Machine-learning estimates, not calculations

bixbyite Sc2O3, tantalum on the scandium site next to substitutional zirconium on the scandium sublattice
functional: surrogate HSE06
defect-pair binding energy for Ta_Sc(0) + Zr_Sc(0) → Ta_Sc–Zr_Sc(0): 0.45 eV

2H-WS2, Mn in place of one W atom paired with Ta in place of one W atom
functional: ML-HSE06
binding energy (positive if they attract) (between neutral defects): 0.82 eV

alpha-SnO (space group P4/nmm), Be on Sn's site next to interstitial Cu
functional: ML-HSE06
binding energy for E_F pinned at the conduction band's bottom: 1.11 eV

4H-SiC, Cl replacing a C atom next to a Sc atom occupying a C site
functional: estimated HSE06
binding energy of the +1 complex: 1.26 eV